According to ML-r²SCAN, Ag5AsO4Se (space group P4/nmm, no. 129) has an in-plane (ab) electron effective mass of 0.226 mₑ.
At the ML-r2SCAN+rVV10 level, RbInSnBr6 (space group P312) shows an in-plane (ab) electron effective mass of 0.85 mₑ.
According to ML-r2SCAN+U, GaCoZnO4 (space group P4122, no. 91) has an in-plane (ab) electron effective mass of 1.06 mₑ.
According to ML-r²SCAN, Lu2MgRhO6 (space group R3) has an in-plane (ab) electron effective mass of 8.4 mₑ.
According to ML-r2SCAN+rVV10, AuAgY2Se4 (space group P-6m2, no. 187) has an in-plane (ab) electron effective mass of 0.84 mₑ.
According to ML-r2SCAN+rVV10, PaScPb2S6 (space group R3, no. 146) has an in-plane (ab) electron effective mass of 21.9 mₑ.
According to ML-r²SCAN, ZrHf5Sr24O36 (space group P-3, no. 147) has an in-plane (ab) electron effective mass of 0.60 mₑ.
According to ML-r2SCAN+U, CaCrAs2O8 (space group P-3, no. 147) has an in-plane (ab) electron effective mass of 3.6 mₑ.
At the ML-r2SCAN+U level, Sn2MgLa4BaO12 (space group R-3, no. 148) shows an in-plane (ab) electron effective mass of 1.17 mₑ.
At the ML-r2SCAN+rVV10 level, YCaCsCl6 (space group P312, no. 149) shows an in-plane (ab) electron effective mass of 5.4 mₑ.
According to ML-r²SCAN, AuRb5P2 (space group P63/mmc, no. 194) has an in-plane (ab) electron effective mass of 0.35 mₑ.
According to ML-r2SCAN+rVV10, Ac2ONI (space group I-4m2) has an in-plane (ab) electron effective mass of 0.38 mₑ.
According to ML-r2SCAN+U, Mn3Ti3Ca3O14 (space group R3m, no. 160) has an in-plane (ab) electron effective mass of 1.49 mₑ.
According to ML-r²SCAN, HfDy3Ag3Se8 (space group R-3m, no. 166) has an in-plane (ab) electron effective mass of 0.74 mₑ.
According to ML-r²SCAN, SrGeWO6 (space group P-31c, no. 163) has an in-plane (ab) electron effective mass of 0.63 mₑ.
At the ML-r2SCAN+rVV10 level, NpY3K3Se8 (space group R-3m, no. 166) shows an in-plane (ab) electron effective mass of 3.8 mₑ.